Output of a DFT surrogate for known or invented materials (not simulated directly):

## monolayer ZrS2 on Cr(110)
ML-r²SCAN+rVV10 with HSE06 band edges results
remark: this method failed a lab check
Schottky barrier to the conduction band: 0.65 eV

## monolayer WS2 on Cd(10-10)
ML-r²SCAN+rVV10 with HSE06 band edges results
remark: this method failed a lab check
Schottky barrier to the conduction band: 0.49 eV